# Values estimated by a neural network (not first-principles results)

1. Na$_{8}$ZrO$_{6}$ [R$\bar{3}$, no. 148]: ML-DFT-r2SCAN electronic permittivity by r2SCAN 2.9
2. NaTa$_{2}$Ti$_{2}$VN$_{8}$ [R32, no. 155]: ML-DFT-HSE06 electronic permittivity 10
3. RbPb$_{2}$Cl$_{5}$ [I4/mcm, no. 140]: ML-DFT-HSE06 electronic permittivity 3.8
4. LiGdS$_{2}$ [R$\bar{3}$m, no. 166]: ML-HSEsol electronic permittivity 5.3
5. ScFeIn$_{2}$O$_{6}$ [P2$_{1}$/c, no. 14]: ML-DFT-HSE06 electronic permittivity 4.7
6. ordered Cd$_{0.5}$Zn$_{1.5}$As$_{2}$O$_{7}$ [C2, no. 5]: ML-DFT-r2SCAN electronic permittivity 3.5
7. Ba5La3Zn3TaO15 [P63mc]: ML-DFT-HSE06 electronic permittivity 3.9
8. SmTiO3Cl [C2/m]: ML-DFT-r2SCAN electronic permittivity 4.3
9. Bi$_{2}$NiPdO$_{6}$ [R3, no. 146]: ML-r2SCAN+U and HSE06 electronic permittivity 7.7
10. AgTa(PO$_{4}$)$_{2}$ [C2/m, no. 12]: ML-DFT-HSE06 electronic permittivity 2.9
11. K2CuSi4O10 [P21/m]: ML-r2SCAN and HSE06 electronic permittivity 2.4
12. Pb$_{2}$Sm$_{2}$O$_{7}$ [Fd$\bar{3}$m, no. 227]: ML-DFT-r2SCAN electronic permittivity by r2SCAN 5.2
13. Bi2MgGeO6 [P21/c]: ML-DFT-HSE06 electronic permittivity 5.4
14. Ti7Co6Cu3O24 [P-1]: ML-DFT-HSE06 electronic permittivity 5.8
15. MgCrO(PO$_{4}$) [P3, no. 143]: ML-r2SCAN+U and HSE06 electronic permittivity 3.1
16. NbAsO$_{5}$ (niobium oxide arsenate) [Pc, no. 7]: ML-DFT-r2SCAN electronic permittivity by r2SCAN 4.1
17. CaPd$_{2}$B$_{2}$O$_{8}$ [Pnma, no. 62]: ML-DFT-HSE06 electronic permittivity 5.8
18. C23H19N3S2 [C2]: ML-DFT-r2SCAN electronic permittivity by r2SCAN 3.2
19. In4Al6BiSb7Se2 [Pmc21]: ML-r2SCANh electronic permittivity 10
20. Co4O5 [C2/m]: ML-DFT-r2SCAN electronic permittivity by r2SCAN 8
21. IrS$_{2}$ (iridium(IV) sulfide) [Pnma, no. 62]: ML-DFT-r2SCAN electronic permittivity 15
22. monoclinic BaLuYTiO6 [Pc, monoclinic]: ML-DFT-HSE06 electronic permittivity 4.4
23. Li$_{2}$LuSiN$_{3}$ [C2/m, no. 12]: ML-DFT-r2SCAN electronic permittivity by r2SCAN 5.0
24. Sc$_{3}$GaO$_{6}$ [P1, no. 1]: ML-DFT-HSE06 electronic permittivity 4.0